Calculated results with some random noise added

rutile SnO2, substitutional Mg on the Sn sublattice by approximate HSE06 → ε(0/-1) − E_V 1.21 eV
germanium, Sn(i)(0) by approximate HSE06 (remark: The lowest form's or the saddle's largest moves, in the smaller cell and then in HSE06, add up to over 0.8 Å, so HSE06's value is less sure) → activation energy for migration (in all three dimensions) 1.05 eV